Q: What does ML-r2SCAN give for Zn2FeSiNi3Au3 (R3m)?
A: The volume is 13.6 Å³ per atom.